Machine-learned estimates follow: all values approximate what the named method would give, and none is a calculation or measurement. Some random noise has been added.

Question: For vanadium at an interstitial site where Zr5Ge3 meets Si (110) (remark: an idealized interface), what is the dopant segregation energy in ML-estimated r2SCAN? Answer: -2.56 eV.
Note on the Cr3Si/SiGe (100) heterointerface hosting a single vanadium interstitial (remark: an idealized interface): segregation energy (best interface site versus semiconductor bulk, negative values favour pile-up) with ML-estimated r2SCAN is about -3.12 eV.
Within the ML-estimated r2SCAN approximation, the segregation energy (dopant energy at the best interface site minus that inside the semiconductor) for an extra zirconium atom between lattice sites at the plane of contact between Yb3Ge5 and SiGe (100) (remark: an idealized interface) takes the value about -1.6 eV.
ML-estimated r2SCAN | a single selenium atom replacing Si located at the Si (100)/ZrGe2 boundary (remark: an idealized interface) | interface segregation energy | -2.1 eV
ML-estimated r2SCAN puts the interfacial dopant segregation energy for the palladium interstitial at the boundary between Si (110) and a film of ScGe (remark: an idealized interface) at -1.8 eV.
This section concerns an extra iron atom between lattice sites at the interface that Si (111) forms with ScIr (remark: an idealized interface), whose minimum segregation energy (interface minus semiconductor interior, at the most favourable site) in ML-estimated r2SCAN is -2.3 eV.
For the indium-on-Si substitution at the interface that Si (100) forms with NbC (remark: an idealized interface), the bulk-to-interface transfer energy (dopant energy at the best interface site minus that in the semiconductor) expected from ML-estimated r2SCAN is -1.0 eV.
This section concerns a single carbon interstitial at the buried interface of La2Ni3-covered Si (110) (remark: an idealized interface), whose best-site segregation energy in ML-estimated r2SCAN is -3.0 eV.
